Machine-learning estimates, not calculations

rock-salt InTe(100)/tetragonal CoGa3(001) was studied in surrogate r2SCAN+rVV10, where its work of separation equals 1.41 J/m².